# Properties predicted by machine learning for possibly hypothetical materials (not simulated directly)

Calculations on Mg₄Zn₂Se₃S₃ (Pbcn) with ML-r²SCAN+rVV10 yield a shear elastic modulus of 23.9 GPa.
Calculations on Sc₃Sn₃CuAu₂ (P-62m) with ML-DFT-r2SCAN yield a shear elastic modulus of 33.2 GPa.
Calculations on Zr₂NbRh₅ (Pbam) with ML-DFT-r2SCAN yield a shear elastic modulus of 75 GPa.
With ML-r²SCAN+rVV10, we obtain for Ac(NO₃)(OH)₂ (P2₁) a shear elastic modulus of 23.8 GPa.
With ML-DFT-r2SCAN, we obtain for Dy2Mn3Si5 (P4/mnc) a shear elastic modulus of 91 GPa.
With ML-r²SCAN+rVV10, we obtain for TiSbTe₄ (P3) a shear elastic modulus of 14.2 GPa.
With ML-r²SCAN+rVV10, we obtain for Ba12Nb4Fe3Se5S6 (C2/m) a shear elastic modulus of 22.8 GPa.
Calculations on AlMo₃Ge₂ON₈H₃ (Cm) with ML-r²SCAN+rVV10 yield a shear elastic modulus of 74 GPa.
Calculations on Rb3Y2BiSe2S4 (P-3m1) with ML-DFT-r2SCAN yield a shear elastic modulus of 25.1 GPa.
With ML-r²SCAN+rVV10, we obtain for Rb₂AsSe₃ (P-1) a shear elastic modulus of 6.8 GPa.
With ML-DFT-r2SCAN, we obtain for LaRhZn (C2/m) a shear elastic modulus of 23.8 GPa.
Calculations on CaMg₃ZnNiBi₄ (Amm2) with ML-DFT-r2SCAN yield a shear elastic modulus of 20.6 GPa.